Machine-learning estimates, not calculations

We ran surrogate r2SCAN+rVV10 on V3Ge(110) on a RbLaO2(10-14) substrate (remark: this method failed a lab check: work of separation) and found that its work of separation is 1.68 J/m2.
We ran surrogate r2SCAN+rVV10 on TiSi2(001) [Fddd] on a MnPt(101) substrate and found that its work of separation is 3.61 J/m2.
We ran surrogate r2SCAN+rVV10 on P21/c MoO2(010) on Fm-3m Pb(111) and found that its work of separation is 0.75 J/m2.
When RuB2(001) on a HfIr3(111) substrate is calculated with surrogate r2SCAN+rVV10, the work of separation is 4.52 J/m2.
We ran surrogate r2SCAN+rVV10 on MgAg(111) on a Cu(111) substrate and found that its work of separation is 2.37 J/m2.
We ran surrogate r2SCAN+rVV10 on P6/mmm YB2(10-10) on R-3m PtCoO2(01-12) and found that its work of separation is 4.11 J/m2.
We ran surrogate r2SCAN+rVV10 on LaTe(100) on a NaLuS2(0001) substrate (remark: this method failed a lab check: work of separation) and found that its work of separation is 0.3 J/m2.
When P4/mmm MnAl(001) on Fd-3m Fe3O4(100) is calculated with surrogate r2SCAN+rVV10, the work of separation is 3.03 J/m2.